Properties predicted by machine learning for known or invented materials (not simulated directly).

compound, space group, case, method, remark, result
calcium platinum silicide (Ca₅PtSi₂), "I4/mcm, tetragonal", (301) slab, ML-PBEsol, -, specific surface energy 0.78 J/m2
PbZrO3/NaTa0.5Sb0.5O3 on Sr0.5Ca0.5ZrO3(001), -, -, an ML model of a dielectric-dependent hybrid + SOC, this method failed a lab check, conduction band offset ΔEc (positive if lower in the first layer) 0.04 eV
amorphous Bi39Ga8S53, -, -, ML-HSE06, a learned potential made the glass, estimated Eg excluding tail states 1.99 eV
(NB₄)₂Au₃(P₂O₇)₂·2H₂O, "P2₁/c, monoclinic", -, ML-r2SCAN+U+rVV10, -, mh 3.5 m_e